## NaLiEr$_2$Se$_4$ [Pna2$_1$, No. 33]
ML-r²SCAN results
hole polaron effective mass: 1.28 m_e

## Ni$_2$Al$_5$ [P6$_3$/mmc, No. 194]
ML-r²SCAN results
isochoric specific heat capacity (298 K): 0.606 J/(g K)